Machine-learning estimates for possibly hypothetical materials (not first-principles results).

Compound	Space group	Method	Formation energy per atom [eV/atom]
Sr<sub>2</sub>ZnAs<sub>2</sub>O<sub>8</sub>	P4mm, #99	ML-r2SCAN+U	-2.18
SnSb<sub>2</sub>I<sub>2</sub>	P-3m1, #164	ML-r2SCAN+rVV10	-0.29
C<sub>13</sub>H<sub>15</sub>ClN<sub>2</sub>O	P2<sub>1</sub>, #4	ML-r2SCAN+rVV10	-0.15
TaAmBa<sub>2</sub>O<sub>6</sub>	R-3, #148	ML-r2SCAN	-3.28